Estimates, from a fitted model

# ML-estimated thermal conductivity [W/mK]; ML-estimated enthalpy of formation ΔH_f [eV atom⁻¹]
KTbF<sub>4</sub> [I4<sub>1</sub>/a, No. 88]: 3.30, -4.0
TaAgTe<sub>2</sub>: 2.33, -0.35
Ga<sub>2</sub>Ni: 73, -0.34
Nd2Ge2O7: 2.21, -2.9
La<sub>1.5</sub>Nd<sub>0.5</sub>C<sub>2.946</sub>: 2.66, -0.36
Zr<sub>0.52</sub>Y<sub>0.6</sub>Ir<sub>0.98</sub>Sb<sub>0.9</sub>: 4.27, -1.0
Ca<sub>0.92</sub>Mg<sub>0.08</sub>CO<sub>3</sub>: 2.41, -2.5
Ag<sub>2</sub>Al<sub>2</sub>SiS<sub>6</sub>: 0.65, -0.9
Re<sub>3</sub>S<sub>4</sub>Cl [P-1, No. 2]: 2.39, -0.64
CrSn<sub>0.8</sub>Ge<sub>0.2</sub>Te<sub>3</sub> [R-3, No. 148]: 0.92, -0.31
Na<sub>3</sub>Sn<sub>2</sub>Br<sub>7</sub>: 0.462, -1.3
Y<sub>0.05</sub>Co<sub>0.95</sub>Pd<sub>3</sub>S<sub>4</sub>: 4.82, -0.47
KNd(WS<sub>4</sub>)<sub>2</sub>: 1.29, -1.1
S2Bi2PdSe3: 1.64, -0.34
Pd<sub>12</sub>P<sub>5</sub>: 13.0, -0.53
SnB<sub>2</sub>Se<sub>6</sub>: 2.40, -0.25
Tl<sub>9</sub>Cd<sub>4</sub>SbTe<sub>8</sub>Se<sub>2</sub>: 0.291, -0.35
BLi: 26.8, -0.27
Sr<sub>0.95</sub>Ba<sub>0.05</sub>F<sub>2</sub>: 5.3, -4.2
Pr<sub>2</sub>S<sub>5</sub>Si: 1.33, -1.9
Au<sub>0.75</sub>Ga<sub>0.25</sub> [Fm-3m, No. 225]: 29.7, -0.12
Ag<sub>7</sub>NbTe<sub>6</sub>: 0.342, -0.21
EuOs<sub>2</sub>Ge<sub>2</sub>: 10.1, -0.42
CrLiSe<sub>2</sub>: 1.75, -1.0
Rb<sub>3</sub>TbV<sub>2</sub>O<sub>8</sub>: 1.79, -2.7
Cl1.2I0.8O7: 1.74, -0.11
CaGd3: 9.0, -0.04
EuAgS<sub>2</sub>: 1.23, -1.4
LiCdAs: 4.37, -0.55
SrSi<sub>2</sub>O<sub>5</sub>: 2.76, -3.3
GdBiO<sub>3</sub>: 1.47, -2.5
Cu<sub>0.85</sub>Ag<sub>0.15</sub>GaTe<sub>2</sub>: 3.30, -0.35